According to ML-r²SCAN, Na$_{4}$In in #87 has a speed of sound (transverse waves) of 1.58 km/s.
At the ML-r²SCAN level, YZr$_{11}$Al$_{5}$Rh in #113 shows a speed of sound (transverse waves) of 2.80 km/s.
According to ML-r²SCAN, ZnZrNi in #63 has a speed of sound (transverse waves) of 2.56 km/s.
At the ML-r2SCAN+rVV10 level, CrBi2Te6 in C2/m shows a speed of sound (transverse waves) of 1.28 km/s.
At the ML-r²SCAN level, ZrCa3C2 in P-3m1 shows a speed of sound (transverse waves) of 2.69 km/s.
At the ML-r²SCAN level, Rb2Se2O5 in P21/c shows a speed of sound (transverse waves) of 1.80 km/s.
According to ML-r²SCAN, Cu$_{3}$(TeO$_{3}$)Br$_{3}$ in #2 has a speed of sound (transverse waves) of 1.63 km/s.
According to ML-r²SCAN, MgAg$_{3}$Sn$_{2}$ in #63 has a speed of sound (transverse waves) of 1.53 km/s.